A fitted model's guesses for possibly hypothetical materials (not first-principles results).

We ran ML-r2SCAN+rVV10 on LaO₇Si₂Ti [C2, no. 5] and found that its formation enthalpy is -3.32 eV/atom.
When amorphous magnesium aluminum titanium oxide (Mg₀.₇₉Al₀.₁₈Ti₀.₀₃O₁.₁₂) is calculated with ML-r2SCAN+rVV10 (remark: a learned potential made the glass), the mass density is 2.99 g/cm^3.
We ran ML-r2SCAN+rVV10 on the Mg₂OTe (210) surface [Pna2₁, no. 33] and found that its ionisation energy is 5.42 eV.
When Bi₆GeTe₁₀ [Pmm2, no. 25] is calculated with ML-r2SCAN and r2SCAN+rVV10, the high-frequency dielectric constant ε∞ is 26.1.